# Machine-learning estimates for real and hypothetical materials (not simulated directly)

With ML-r²SCAN, we obtain for an Au$_{3}$V/a-ZrO$_{2}$ gate stack, interfacial oxygen 4.5 nm⁻² (remark: a learned potential made the glass) an unrelaxed work of separation of 2.84 J m⁻².
With ML-r²SCAN, we obtain for La1 Si1 Tm1 (P-62m) a formation energy of -0.64 eV atom⁻¹.
Calculations on GaSbTeSe glass (atomic ratio Ga:Sb:Te:Se = 5:8:29:58) with ML-HSE06 (remark: a learned potential made the glass) yield a predicted energy gap excluding band tails of 1.42 eV.
With ML-r2SCAN with HSE06 band edges, we obtain for the point defect F$_\text{O}$ in triclinic Mg$_{2}$B$_{2}$O$_{5}$ (at the defect's most favorable μ limit) (remark: further charges may be stable) a midgap formation energy of 1.09 eV.
With ML-HSE06, we obtain for amorphous Y48Si47La5 oxide (remark: a learned potential made the glass) a predicted electronic band gap taking tail states into account of 5.67 eV.
With ML-r2SCAN with HSE06 band edges, we obtain for the point defect Tm$_\text{Pr}$ in aragonite-type PrBO$_{3}$ (remark: further charges may be stable; 4f levels left out) a (+1/0) defect level above the top of the valence band of 0.77 eV.
With ML-r²SCAN, we obtain for an amorphous SiO$_{2}$/HfO$_{2}$ stack with a layer of scandium oxide at a cation areal density of 3.6×10¹⁴ cm⁻² (remark: a learned potential made the glass; this method failed a lab check; the HfO2 is largely crystalline) a gate threshold voltage shift of -0.118 V.
With ML-r2SCAN+rVV10, we obtain for K3Li4Hf2Sc4SbTe15 (P1) a formation energy of -1.20 eV atom⁻¹.